compound, symmetry, case, functional, heat capacity weighted anharmonic linewidth percent of frequency
Tm₃RuO₇, C222₁, at a temperature of 300 K, ML-DFT (r2SCAN), 4.75
Sr₂H₃Br, P3̄m1, at a temperature of 300 K, ML-DFT (r2SCAN), 4.64